Neural-network predictions for known or invented materials (not simulated directly).

Co4Ni3Cu (P6_3mc, no. 186) by ML-DFT-r2SCAN => shear modulus 89 GPa
ZnMnGa4Se8 (P-4, no. 81) by ML-r2SCAN+rVV10 => estimated band gap 2.0 eV